A machine-learned model estimated all of the following values to approximate the stated functional; they are not calculations or measurements. Some random noise has been added.

As for one aluminum atom in place of a host Si atom at an interface site in the ScB12 (relaxed from COD 1511397)/Si (001) stack (remark: an idealized interface), the minimum segregation energy (interface minus semiconductor interior, at the most favourable site) with ML-r2SCAN comes out at -1.57 eV.
As for one aluminum atom in place of a host Si atom at the buried interface of NbPt2-covered Si (110) (remark: an idealized interface), the segregation energy per atom (most stable interface position minus a position inside the semiconductor) with ML-r2SCAN comes out at -2.2 eV.
In this work, the interfacial segregation energy (energy at the preferred interface site, taking the semiconductor interior as zero) for scandium at an interstitial site at the interface of SiGe (001) with an overlayer of TaC (rock salt) (remark: an idealized interface) at the ML-r2SCAN level is -2.34 eV.
In this work, the segregation energy (best interface site versus semiconductor bulk, negative values favour pile-up) for an interstitial sulfur atom at the interface that Ge (001) forms with TiN (remark: an idealized interface) at the ML-r2SCAN level is about -4.4 eV.
Going by ML-r2SCAN, the segregation energy (minimum dopant energy over interface sites minus its energy within the semiconductor) for the FeCo2Si (Heusler type)/Si (110) heterointerface hosting a single gallium atom replacing Si (remark: an idealized interface) should be -0.7 eV.
